# Predictions of a model fitted to DFT for materials that may not exist (not simulated directly)

Ba2RuIrGa6 [Fm-3m] was studied in ML-r²SCAN, where its plasma energy ħω_p equals 2.36 eV.
Within ML-r²SCAN, Mg2RhSi [P63/mmc] is found to have a plasma energy ħω_p of 5.24 eV.
Within ML-r²SCAN, CeRhAuSi (cerium rhodium gold silicide) [No. 63] is found to have a plasma energy ħω_p of 2.74 eV.
the Fe-Pd-Ir compound FePdIr$_{2}$ [No. 123] was studied in ML-r²SCAN, where its plasma energy ħω_p equals 5.24 eV.
Within ML-r²SCAN+rVV10, the Sr-Pd-Zn compound Sr$_{2}$PdZn [No. 160] is found to have a plasma energy ħω_p of 3.96 eV.
the Y-Sc-Ag-Zn compound YScAgZn [No. 216] was studied in ML-r²SCAN, where its plasma energy ħω_p equals 4.52 eV.
TlBa$_{5}$I$_{5}$ (thallium barium iodide) [No. 12] was studied in ML-r²SCAN+rVV10, where its plasma energy ħω_p equals 0.65 eV.
LaOsGe$_{3}$ (lanthanum osmium germanide) [No. 107] was studied in ML-r²SCAN, where its plasma energy ħω_p equals 3.74 eV.
Within ML-r²SCAN, MnFe3Si8 [P4/mmm] is found to have a plasma energy ħω_p of 2.10 eV.
the Y-Pt-Au-Ga compound Y$_{2}$Pt$_{3}$AuGa$_{4}$ [No. 115] was studied in ML-r²SCAN, where its plasma energy ħω_p equals 4.86 eV.
Within ML-r²SCAN, from the Fermi surface, B8 Li1 Mo2 N10 Re2 [No. 1] is found to have an average unscreened plasma frequency of 2.17 eV.
Ga1 Mg3 Pt9 Sb1 [No. 53] was studied in ML-r²SCAN, where its plasma energy ħω_p equals 3.13 eV.
the Cu-Ag-Au compound CuAgAu [No. 11] was studied in ML-r²SCAN, where its plasma energy ħω_p equals 7.52 eV.
CuMo$_{2}$N$_{3}$ (copper molybdenum nitride) [No. 8] was studied in ML-r²SCAN, where its plasma energy ħω_p equals 1.86 eV.
Within ML-r²SCAN, the Ni-Ag compound Ni$_{4}$Ag [No. 71] is found to have a plasma energy ħω_p of 5.88 eV.
Within ML-r²SCAN, from the Fermi surface, As4 Fe5 N2 Si1 [No. 20] is found to have an average unscreened plasma frequency of 1.18 eV.